CoAl(110)/Ca-terminated CaZrO₃(010) (orthorhombic perovskite structure) interface by ML-r2SCAN+rVV10 with HSE06 band edges => E_c − E_F at the interface 1.86 eV
DyAlO₃ (P6₃/mmc) by ML-r2SCAN+rVV10 => bulk modulus B 197 GPa
Zn₀.₁₂₅Cd₀.₈₇₅Se₀.₈₇₅Te₀.₁₂₅/GaSb interface (substrate: InP(001)) by ML-HSE06 with spin–orbit coupling (remark: this method failed a lab check) => conduction band step from Zn₀.₁₂₅Cd₀.₈₇₅Se₀.₈₇₅Te₀.₁₂₅ to GaSb 0.81 eV
PtMgCu (Fmmm) by ML-r2SCAN => bulk modulus B 139 GPa
BaFeO(BO₃) (C2/m), at 300 K by ML-r2SCAN+U => lattice thermal conductivity without isotope scattering 2.04 W m-1 K-1
bilayer ScOBr by ML-r2SCAN+rVV10 (remark: this method failed a lab check) => ideal work of separation 0.213 J m-2
SrZnGa₂S₅(112̄0) slab (R3̄c) by ML-r2SCAN => specific surface energy 0.38 J m-2
K₁₄Cd₂O₉ (P3̄) by ML-r2SCAN (remark: without LO-TO splitting) => ω_max(Γ) 434 cm^-1
Bi₂GaO₅ (Cc) by ML-HSE06 => predicted energy gap 1.62 eV
Cs₂PtPo₂ (Immm), missing Pt atom by ML-r2SCAN with HSE06 band edges (remark: further charges may be stable) => ε(0/−1) − E_v 0.67 eV
Ta₄Pd₃S₁₆ (C2/m) by ML-HSE06 => predicted energy gap 0.04 eV
CaLa₂Al₂ (P4₂/mnm) by ML-r2SCAN => shear modulus μ 22.8 GPa